Surrogate-model predictions

crystal, symmetry, case, theory, remark, result
monoclinic HfO2, "P21/c, monoclinic", pair made of a barium atom occupying a hafnium lattice site and carbon at an interstitial site (Ba_Hf–C_i), estimated hybrid DFT (HSE06), -, binding energy (positive if they attract) (Ba_Hf(-2) + C_i(0) → Ba_Hf–C_i(-2)) 0.93 eV
alpha-quartz O2Si, -, pair made of a calcium atom occupying a silicon lattice site and a tin atom occupying a silicon lattice site (CaSi–SnSi), ML-predicted hybrid DFT (HSE06), shallow levels aren't counted, transition level above valence band (+2/+1) 0.21 eV
BN, F-43m, "Ca migration by the interstitial mechanism, zinc-blende, charge +2", ML-estimated DFT (r2SCAN), -, migration barrier 1.93 eV
diamond cubic Si, "Fd-3m, cubic", pair made of substitutional palladium and chlorine at an interstitial site (Pd_Si–Cl_i), ML-hybrid DFT (HSE06), -, binding energy (positive if they attract) (Pd_Si(-1) + Cl_i(+1) → Pd_Si–Cl_i(0)) 1.25 eV
hexagonal La2O3, P-3m1, As on La's site next to Hf on La's site, surrogate hybrid DFT (HSE06), -, binding energy (positive if they attract) (As_La(-4) + Hf_La(+1) → As_La–Hf_La(-3)) 0.88 eV
4H-SiC, P63mc, Si on C's site next to a vacancy of Si, estimated hybrid DFT (HSE06), -, binding energy (positive if they attract) (between neutral defects) 2.62 eV
HfO4Zr, "Pc, monoclinic", "pair made of a gallium atom occupying a zirconium lattice site and an indium atom occupying a hafnium lattice site (GaZr–InHf), an ordered alloy", estimated hybrid DFT (HSE06), shallow levels aren't counted, transition level above valence band (+1/0) 0.56 eV
hexagonal GaN, -, pair made of a barium atom occupying a gallium lattice site and manganese at an interstitial site (Ba_Ga–Mn_i), estimated hybrid DFT (HSE06), -, binding energy (positive if they attract) (between neutral defects) 2.25 eV
N2OSi2, "Cmc21, orthorhombic", pair made of a cadmium atom occupying a silicon lattice site and nickel at an interstitial site (Cd_Si–Ni_i), ML-estimated hybrid DFT (HSE06), -, binding energy (positive if they attract) (Cd_Si(-2) + Ni_i(+1) → Cd_Si–Ni_i(-1)) 2.31 eV
theta-Al2O3, -, pair made of an indium atom occupying an aluminum lattice site and a lanthanum atom occupying an aluminum lattice site (InAl–LaAl), ML-predicted hybrid DFT (HSE06), shallow levels aren't counted, transition level above valence band (+2/+1) 0.17 eV
beta-Ga2O3, C2/m, Al on Ga's site next to Mo on Ga's site, ML-predicted hybrid DFT (HSE06), shallow levels aren't counted, transition level above valence band (+2/+1) 2.04 eV
WC-type NTa, -, diffusion of the B_Ta-Va_Ta complex, ML-estimated DFT (r2SCAN), -, migration barrier 3.16 eV